ML-r²SCAN gives BiBrI2 [C2/m] a heat of formation of -0.62 eV per atom.

ML-r2SCAN+U gives AsGaSbO6 [C2/c] (remark: without LO-TO splitting) a maximum zone-center phonon frequency (no LO-TO splitting) of 743 cm⁻¹.

ML-r²SCAN gives the (114) surface of Ti12TeCu3 [Pmmm] an E_vac − E_F of 3.73 eV.

ML-r2SCAN+rVV10 with HSE06 band edges gives P-3m1 Hf2N2S(01-11) on F-43m GaN(110), fit 2 a valence band lineup (Hf2N2S measured from GaN) of 1.17 eV.

ML-r²SCAN predicts that the Cd2SeTe(001)/TiB2 interface has an interfacial energy per unit area (γ_int) of 1.95 J/m2.

ML-r²SCAN predicts that an isolated Ge solute atom in copper (Cu) [P63/mmc] has an impurity solution energy relative to its pure element of 0.01 eV.

ML-r2SCAN and r2SCAN+rVV10 gives Cs3S3SbSe [R3c] a clamped-ion dielectric permittivity ε(∞) of 3.60.

an ML model of a learned potential gives amorphous As11Sb7Te72Se10 a mass density ρ_m of 5.66 g cm⁻³.

ML-r2SCAN+rVV10 gives a neutral Se vacancy in Hg2SnSe4 [I-4] (Se-rich) an E_form of 1.41 eV.

ML-RPBE gives As2Nb3Te(0001) surface [P-6m2] a CH3 adsorption energy (RPBE) of 0.20 eV.

ML-r²SCAN gives BaNdRh3 intermetallic [Cmc21] a heat of formation of -0.45 eV per atom.

ML-r2SCAN+rVV10 gives amorphous Zn0.55Ge0.28In0.12Ga0.05O1.36 (remark: a learned potential made the glass) a Young's modulus of 88 GPa.

an ML model of a dielectric-dependent hybrid + SOC gives the interface of LaGa0.5Al0.5O3 with Na0.5K0.5TaO3 grown on KTa0.25Nb0.75O3(001) (remark: this method failed a lab check) a valence band lineup (LaAl0.5Ga0.5O3 measured from K0.5Na0.5TaO3) of 0.17 eV.

ML-r2SCAN+rVV10 with HSE06 band edges gives ZrNCl monolayer/Ag(111) (remark: this method failed a lab check) an electron barrier height of 0.12 eV.

ML-r2SCAN+rVV10 gives amorphous In36Zr33Sb31 oxide (remark: a learned potential made the glass) a formation energy per atom (E_form) of -2.35 eV per atom.

ML-r²SCAN gives Al31MoO48 (aluminum molybdenum oxide) [R3] a K_0 of 254 GPa.